Machine-learning estimates, not calculations

## Tb (10-10) [P63/mmc]/BaAg5 (10-10) [P6/mmm] junction
ML-estimated r2SCAN+rVV10 results
work of separation (WoS): 2.28 J/m²

## YSi2 (10-10) [P6/mmm]/Hf3AlN (021) [Cmcm] junction
ML-estimated r2SCAN+rVV10 results
work of separation (WoS): 3.34 J/m²

## Au (111) [Fm-3m]/CuAu (101) [P4/mmm] junction
ML-estimated r2SCAN+rVV10 results
work of separation (WoS): 2.49 J/m²

## Hf(0001) on O-ended PtCoO2(01−11) (delafossite structure)
ML-estimated r2SCAN+rVV10 results
remark: this method has passed no lab check, and failed one on pairs that react
interfacial cleavage energy: 5.38 J/m²

## I41/amd BaCu2O2(001) on Fm-3m NiO(100)
ML-estimated r2SCAN+rVV10 results
work of separation (WoS): 1.11 J/m²

## Co (0001) [P63/mmc]/TiIr3 (110) [Pm-3m] junction
ML-estimated r2SCAN+rVV10 results
work of separation (WoS): 4.24 J/m²

## CsPbCl3 (100) [Pm-3m]/MgS (100) [Fm-3m] junction
ML-estimated r2SCAN+rVV10 results
work of separation (WoS): 0.4 J/m²

## P63/mmc Hf2S(10-12) on R-3m PtCoO2(01-12)
ML-estimated r2SCAN+rVV10 results
work of separation (WoS): 4 J/m²

## Ag2F (10-10) [P-3m1]/TiW (100) [Fd-3m] [bcc (100)] junction
ML-estimated r2SCAN+rVV10 results
work of separation (WoS): 3.42 J/m²

## P4/mmm MnPt(101) on Fd-3m ScNi2(110)
ML-estimated r2SCAN+rVV10 results
work of separation (WoS): 3.77 J/m²

## Pd2Si (10-10) [P-62m]/Ir4Si5 (100) [P21/m] junction
ML-estimated r2SCAN+rVV10 results
work of separation (WoS): 3.53 J/m²

## PtIn2 (111) [Fm-3m]/Po (100) [Pm-3m] junction
ML-estimated r2SCAN+rVV10 results
work of separation (WoS): 0.99 J/m²